Compound	Space group	Functional	Remark	Result
Cu3Au(111)/rutile-type TiO2(100) interface	-	ML-r2SCAN+rVV10 with HSE06 band edges	-	electron Schottky barrier 0.29 eV
single-layer MoS2 with an amorphous Ga0.9Ta0.1O1.6 overlayer	-	ML-r2SCAN with hybrid band edges	a learned potential made the glass; this method failed a lab check	conduction band offset (CBO, Ga0.9Ta0.1O1.6 minus MoS2) 0.46 eV
LaScO3/SrHfO3 heterojunction (substrate: NdScO3(001))	-	an ML model of a dielectric-dependent hybrid + spin-orbit coupling	this method failed a lab check	valence band step from SrHfO3 to LaScO3 0.55 eV
a-SnO2-Al2O3-In2O3-Ga2O3 (molar ratio 60.1:18.9:13.3:7.7)	-	ML-DFT (r2SCAN)	a learned potential made the glass	total dielectric constant (electronic + ionic) 13.2
Na2Li2AlIn2GaSe8	P21/m, monoclinic	ML-DFT (r2SCAN)	-	hole effective mass m_p* 1.36 m_e
ordered Sr1.5Ca3.5Pd	R-3m, rhombohedral	ML-DFT (r2SCAN)	-	predicted band gap 0.00 eV
V6Mn7	R-3m, rhombohedral	ML-DFT (r2SCAN)	-	bulk elastic modulus 104 GPa
amorphous Sb69Ge2Se21Te8	-	ML-r2SCAN+D3	a learned potential made the glass	predicted E_g (without band tails) 1.00 eV